film of beryllium sulfide (111)B [F-43m] on niobium dioxide (100) [I4_1/a]; ML-r2SCAN+rVV10 with HSE06 band edges; barrier height for holes going from the film to the substrate: -1.00 eV